According to ML-r²SCAN+rVV10, a-Te₄₈Sn₃₆Si₁₀Se₆ (remark: a learned potential made the glass) has a formation energy of -0.1 eV/atom.

According to ML-r2SCAN meta-GGA, the (0001) surface plane of Sc-Mn-Ir compound Sc₂Mn₃Ir (No. 166) has a work function of 3.0 eV.

According to ML-r2SCAN meta-GGA, Li2CaBi2Pd5 (Pm) has a resistivity at 300 K of 31 μΩ cm.

At the ML-r2SCAN meta-GGA level, the La-Pt compound LaPt₂ (No. 227) shows a plasma frequency of 3.3 eV.